Machine-learning estimates, not calculations

Task: estimate the estimated r2SCAN+rVV10 result for monoclinic ScNbO$_{4}$(010)/orthorhombic Ag$_{2}$GeO$_{3}$(010).
Answer: work of separation 1.4 J/m²

Task: estimate the estimated r2SCAN+rVV10 result for tetragonal VNi$_{3}$(101)/tetragonal Ba$_{2}$PbO$_{4}$(001) (remark: this method failed a lab check: work of separation).
Answer: work of separation 3.2 J/m²

Task: estimate the estimated r2SCAN+rVV10 result for 3C-Ag(111)/tetragonal CuGaSe$_{2}$(103) (remark: this method failed a lab check: work of separation).
Answer: work of separation 1.1 J/m²

Q: What does estimated r2SCAN+rVV10 give for cubic TaC(100)/cuprite Cu$_{2}$O(110) (remark: this method failed a lab check: work of separation)?
A: The work of separation is 1.7 J/m².

Task: estimate the estimated r2SCAN+rVV10 result for hexagonal TaSi$_{2}$(10-10)/rhombohedral NaHoS$_{2}$(10-14) (remark: this method failed a lab check: work of separation).
Answer: work of separation 1.3 J/m²

Task: estimate the estimated r2SCAN+rVV10 result for tetragonal Ti$_{2}$N(110)/columbite-type CaNb$_{2}$O$_{6}$(100) (remark: this method failed a lab check: work of separation).
Answer: work of separation 1.6 J/m²

Task: estimate the estimated r2SCAN+rVV10 result for cubic TbHg(111)/cubic ZrRu(111).
Answer: work of separation 3.6 J/m²

Task: estimate the estimated r2SCAN+rVV10 result for TiAl3-type NbGa$_{3}$(001)/hexagonal Mg(10-10).
Answer: work of separation 2.1 J/m²

Task: estimate the estimated r2SCAN+rVV10 result for tetragonal ZnF$_{2}$(100)/orthorhombic perovskite NdRhO$_{3}$(001).
Answer: work of separation 1.9 J/m²

Task: estimate the estimated r2SCAN+rVV10 result for Fm-3m Cu(111) on P-421m BaSe3(100) (remark: this method failed a lab check: work of separation).
Answer: work of separation 1.7 J/m²

Q: What does estimated r2SCAN+rVV10 give for orthorhombic YGe$_{3}$(010)/cubic ZnAl$_{2}$O$_{4}$(100) (remark: this method failed a lab check: work of separation)?
A: The work of separation is 3 J/m².

Task: estimate the estimated r2SCAN+rVV10 result for P42/mnm TaO2(100) on Fd-3m TiW(110) [bcc (110)].
Answer: work of separation 2.8 J/m²

Task: estimate the estimated r2SCAN+rVV10 result for orthorhombic Nb$_{2}$B$_{3}$(111)/cubic AuZn(100).
Answer: work of separation 2.9 J/m²

Q: What does estimated r2SCAN+rVV10 give for trigonal Ni$_{2}$In$_{3}$(0001)/cubic TaN(100)?
A: The work of separation is 1.5 J/m².

Task: estimate the estimated r2SCAN+rVV10 result for orthorhombic IrSi(010)/hexagonal Sr(10-11).
Answer: work of separation 2.8 J/m²

Task: estimate the estimated r2SCAN+rVV10 result for Pm-3m YbHg(110) on Fm-3m ScAs(100).
Answer: work of separation 1.4 J/m²

Task: estimate the estimated r2SCAN+rVV10 result for α-Ti$_{3}$SiC$_{2}$(10-12)/face-centered cubic Al(100).
Answer: work of separation 2.8 J/m²

Task: estimate the estimated r2SCAN+rVV10 result for face-centered cubic Al(100)/cubic SnTe(100) (remark: this method failed a lab check: work of separation).
Answer: work of separation 0.8 J/m²

Q: What does estimated r2SCAN+rVV10 give for SiO$_{2}$(001) (I-42d)/cubic Ca$_{3}$BiN(100)?
A: The work of separation is 3.2 J/m².

Task: estimate the estimated r2SCAN+rVV10 result for Im-3m Cr(100) on I4/mmm Ca4As2O(103) (remark: this method failed a lab check: work of separation).
Answer: work of separation 1.5 J/m²

Q: What does estimated r2SCAN+rVV10 give for B2 TbZn(110)/trigonal Cs$_{2}$PtC$_{2}$(11-20) (remark: this method failed a lab check: work of separation)?
A: The work of separation is 1.2 J/m².

Q: What does estimated r2SCAN+rVV10 give for NaCl-type KI(100)/cubic Cu$_{3}$NbSe$_{4}$(100)?
A: The work of separation is 0.5 J/m².

Task: estimate the estimated r2SCAN+rVV10 result for H-phase Ti$_{2}$AlN(0001)/hexagonal WN(10-10).
Answer: work of separation 4.9 J/m²

Task: estimate the estimated r2SCAN+rVV10 result for Y(0001) bonded to polar orthorhombic hafnia-type HfO$_{2}$(100) (remark: this method failed a lab check: a work of adhesion's change between two substrates).
Answer: work of separation 2.3 J/m²